However they are worded, all statements below give machine-learned estimates of the named method's results, not calculations or measurements. Some random noise has been added.

For the complex formed by an Au interstitial and a Mo interstitial in InP, estimated HSE06 hybrid DFT gives the binding energy E_b for neutral defects (isolated defects minus complex) as 1.1 eV.
Q: What is the estimated HSE06 hybrid DFT binding energy (energy released on pairing) for neutral defects for Cr on Ge's site next to interstitial Mn in zinc-blende SiGe (F-43m, an ordered alloy)? A: 1.7 eV.
The estimated r2SCAN meta-GGA functional places the interfacial work of separation for a film of Ag(001) on CaF2(111) with Cr at an areal density of 7.9 nm^-2 at the interface (remark: not checked against measurements) at about 0.60 J/m2.
For the Ti(0001)/AlF3(01-12) interface after the addition of Cl at an areal density of 8.3 nm^-2 (remark: this method failed a lab check: a work of adhesion's change between two substrates), the separation energy per unit area (after relaxation, impurity kept on the side that minimizes the energy) expected from estimated r2SCAN+rVV10 is 0.5 J/m2.
At the estimated HSE06 hybrid DFT level, the binding energy (positive if they attract) (between neutral defects) for Hf on Si's site next to interstitial Ni in zinc-blende SiGe (F-43m, an ordered alloy) is 0.57 eV.
The bulk-to-interface transfer energy (dopant energy at the best interface site minus that in the semiconductor) that estimated r2SCAN meta-GGA assigns to one Ni atom in an interstitial position at the boundary between Ge(110) and a film of NbSi2 (remark: an idealized interface) is about -2.16 eV.
Using estimated r2SCAN meta-GGA, we find that the segregation energy (minimum dopant energy over interface sites minus its energy within the semiconductor) for the NiGe/Si(110) interface with interstitial Ti (remark: an idealized interface) is -1.5 eV.
